ML-r²SCAN gives Pd₁₅CoBi₄ (P4/mmm) a free-carrier plasma frequency of 2.44 eV.
ML-r²SCAN+U gives CoPdS₂ (Pmmm) a free-carrier plasma frequency of 2.36 eV.
ML-r²SCAN gives Co₇Si₈Ni₃Ir₉ (P1̄) a free-carrier plasma frequency of 2.44 eV.
ML-r²SCAN gives Sr₂CaPd₈Pt (Fmm2) a free-carrier plasma frequency of 2.98 eV.
ML-r²SCAN predicts that Pd₅PtTe₄ (P4/mmm) has a free-carrier plasma frequency of 4.78 eV.
ML-r²SCAN gives Zr₃FeB₄ (Pmmm) a free-carrier plasma frequency of 2.68 eV.
ML-r²SCAN predicts that Ta₉Ti₃Fe₄Ag (Cm) has a free-carrier plasma frequency of 2.34 eV.
ML-r²SCAN predicts that Fe₆Ge₅Ru (Immm) has a free-carrier plasma frequency of 2.93 eV.
ML-r²SCAN gives Sr₃Al₃Ga₄Ag₄ (P2₁/m) a free-carrier plasma frequency of 3.73 eV.
ML-r²SCAN predicts that ordered Al₂Sn₀.₅Ge₀.₅ (Pnma) has a free-carrier plasma frequency of 6.72 eV.
ML-r²SCAN predicts that Sc3Mn5Al13Cu3 (Pm) has a free-carrier plasma frequency of 2.03 eV.
ML-r²SCAN predicts that SrLa₂Zn₆ (P6/mmm) has a free-carrier plasma frequency of 3.83 eV.